ML-r²SCAN+rVV10 predicts that amorphous Si84B9Y7 oxynitride with 59% N (remark: a learned potential made the glass) has a mass per unit volume of 2.93 g/cm^3.
ML-r²SCAN+rVV10 gives amorphous (SnO₂)₀.₆₀₂(Ga₂O₃)₀.₂₀₅(SiO₂)₀.₀₉₆(ZnO)₀.₀₉₆ (remark: a learned potential made the glass) a mass per unit volume of 5.82 g/cm^3.
ML-r²SCAN+rVV10 gives amorphous As₃₅Sb₁₆Te₂₂Se₂₇ (at.%) (remark: a learned potential made the glass) a mass per unit volume of 5.15 g/cm^3.
ML-r²SCAN+rVV10 predicts that amorphous (SiO₂)₀.₈₃(B₂O₃)₀.₁₄₆(Al₂O₃)₀.₀₂₃ (remark: a learned potential made the glass) has a mass per unit volume of 2.12 g/cm^3.